Estimated by a model fitted to DFT

wurtzite AlN, Naᵢ–As_Al center / ML-estimated DFT-HSE06 (remark: shallow levels aren't counted) / (+1/-1) defect level below the bottom of the conduction band 1.37 eV
bixbyite In₂O₃ [Ia3̄], Hf_In–Be_In center / ML-predicted DFT-HSE06 (remark: shallow levels aren't counted) / (+1/0) defect level below the bottom of the conduction band 1.78 eV
α-quartz SiO₂, V_Si–Sc_Si center / ML-DFT-HSE06 / association energy for neutral defects (energy cost of separating the pair) 2.88 eV
InGaZnO₄ [P2/m], Zr_Ga–Mg_Zn center, an ordered alloy / estimated DFT-HSE06 / association energy for Mg_Zn[0] + Zr_Ga[+1] -> (Mg_Zn–Zr_Ga)[+1] (energy cost of separating the pair) 0.06 eV
beta-Ga2O3 [C2/m], Cu on Ga's site next to a vacancy of O / estimated DFT-HSE06 / association energy for neutral defects (energy cost of separating the pair) 3.71 eV
2H-WSe₂, N_Se–Br_Se center / surrogate DFT-HSE06 / association energy for Fermi level in the middle of the gap (energy cost of separating the pair) 0.54 eV
CaF2 [Fm-3m], Ag on Ca's site next to interstitial F / ML-DFT-HSE06 (remark: shallow levels aren't counted) / (-1/-2) defect level above the top of the valence band 3 eV
rutile TiO₂, Hᵢ–As_O center / ML-DFT-HSE06 / association energy for As_O[+3] + Hᵢ[+1] -> (As_O–Hᵢ)[+4] (energy cost of separating the pair) 0.25 eV
hexagonal GaN, Gaᵢ–Ta_Ga center / ML-predicted DFT-HSE06 (remark: shallow levels aren't counted) / (+5/+3) defect level above the top of the valence band 0.92 eV
cuprite Cu₂O, Sn_Cu–Cl_O center / surrogate DFT-HSE06 (remark: shallow levels aren't counted) / (+2/0) defect level above the top of the valence band 0.39 eV
rutile SnO2 [P42/mnm], As on Sn's site next to Sr on Sn's site / surrogate DFT-HSE06 / association energy for As_Sn[+1] + Sr_Sn[+1] -> (As_Sn–Sr_Sn)[+2] (energy cost of separating the pair) 0.61 eV
zinc-blende CdTe, V_Cd-mediated W_Cd diffusion, charge state -2 / ML-estimated DFT-r2SCAN / migration barrier 1.57 eV
zinc-blende GaP, Asᵢ diffusion, charge state +1 / ML-predicted DFT-HSE06 / migration barrier 0.77 eV
monoclinic ZrO₂, Moᵢ diffusion, charge state +6 / surrogate DFT-r2SCAN / migration barrier 2.23 eV
hexagonal La2O3 [P-3m1], C on O's site next to a vacancy of La / ML-predicted DFT-HSE06 / association energy for C_O[+6] + V_La[-3] -> (C_O–V_La)[+3] (energy cost of separating the pair) 4.76 eV
zinc-blende AlAs [F-43m], Fe on Al's site next to O on As's site / surrogate DFT-HSE06 / association energy for Fermi level in the middle of the gap (energy cost of separating the pair) 1.15 eV
rhombohedral perovskite LaAlO₃, Si_La–B_La center / estimated DFT-HSE06 / association energy for Fermi level in the middle of the gap (energy cost of separating the pair) 0.87 eV
diamond cubic Si [Fd-3m], P on Si's site next to interstitial Cr / ML-DFT-HSE06 / association energy for neutral defects (energy cost of separating the pair) 0.16 eV
sapphire (Al₂O₃), Mn_Al–Hf_Al center / ML-DFT-HSE06 / association energy for Hf_Al[+1] + Mn_Al[0] -> (Hf_Al–Mn_Al)[+1] (energy cost of separating the pair) 0.33 eV
BN [F4̄3m], Mnᵢ–Ge_B center / ML-predicted DFT-HSE06 (remark: shallow levels aren't counted) / (+2/+1) defect level above the top of the valence band 3.07 eV
4H-SiC, Clᵢ diffusion, charge state +3 / ML-estimated DFT-HSE06 / migration barrier 2.18 eV
β-Si3N4 [P63/m], C on Si's site next to Na on Si's site / ML-predicted DFT-HSE06 / association energy for C_Si[0] + Na_Si[-3] -> (C_Si–Na_Si)[-3] (energy cost of separating the pair) 1.15 eV
sinoite (Si₂N₂O), Y_Si–Hf_Si center / ML-predicted DFT-HSE06 / association energy for Hf_Si[0] + Y_Si[+1] -> (Hf_Si–Y_Si)[+1] (energy cost of separating the pair) 0.63 eV
wurtzite ZnO [P6₃mc], Kᵢ–Ca_Zn center / ML-DFT-HSE06 / association energy for neutral defects (energy cost of separating the pair) 0.08 eV